Q: What does ML-r²SCAN+rVV10 give for bilayer HgBi2Te4 (remark: this method failed a lab check)?
A: The ideal work of separation is 0.327 J m-2.

Task: estimate the ML-r²SCAN+rVV10 result for a film of tetragonal AlInAs2(100) [zincblende (110)] on orthorhombic ScAlN2(110) [wurtzite (10-10)], fit 2 (remark: this method failed a lab check).
Answer: work of separation W_sep 1.33 J m-2